Calculated results with some random noise added

wurtzite AlN, B on Al's site next to S on N's site by approximate HSE06 => ε(+1/-1) − E_V 5.08 eV
monoclinic ZrO2 (space group P21/c), indium at a zirconium site by approximate HSE06 => (0/-1) level measured from the valence band maximum 0.71 eV
crystalline InGaZnO4, with Ga and Zn ordered in rows, 1NN complex of substitutional Zn on the Ga site with the N-on-O substitution by approximate HSE06 (remark: the host may rearrange around N_O–Zn_Ga(+4); N_O–Zn_Ga(+4) may not be converged; N_O(+4) may not be converged) => energy gain upon N_O(+4) + Zn_Ga(0) → N_O–Zn_Ga(+4) 2.04 eV
GaAs, Ru interstitial, q = 0, zinc-blende, unpaired electrons: 2 by approximate r2SCAN (remark: The search reached its limit of time before it had tried every likely hop, so a lower path is likelier than usual) => rate-limiting migration barrier (in all three dimensions) 1.28 eV
Al2O3, mobile interstitial H with charge -1, θ-phase by approximate HSE06 => kinetic barrier to long-range diffusion (along [0 1 0]) 0.99 eV
rhombohedral LaAlO3, F occupying one O site with a vacancy on the La sublattice as its nearest neighbour by approximate HSE06 => complex binding energy for total charge +2 -0.03 eV
SiC (space group P63mc), migration of interstitial nitrogen, 4H, charge -1 by approximate HSE06 => migration barrier (within the (0 0 1) plane) 2.93 eV
beta-Ga2O3, Cl at an O site next to Mg substituting for Ga by approximate HSE06 => +1/0 ionization level above the VBM 0.16 eV
m-HfO2, complex of Sr substituting for Hf and W in place of one Hf atom by approximate HSE06 => complex binding energy for total charge -1 1.16 eV
HfZrO4 (space group Pc), complex of a V_Hf vacancy and a H_i interstitial, an ordered alloy by approximate HSE06 (remark: v_Hf can rearrange into a lower defect) => binding energy (positive if they attract) (v_Hf(-4) + H_i(+1) → v_Hf–H_i(-3)) 2 eV
anatase TiO2 (space group I41/amd), single O vacancy and a vacant O site on neighbouring sites by approximate HSE06 => defect-pair binding energy for v_O(+2) + v_O(+2) → v_O–v_O(+4) -0.49 eV
zinc-blende InP (space group F-43m), silicon atom occupying an indium site beside a P_In substitution by approximate HSE06 => ε(+2/+1) − E_V 0.37 eV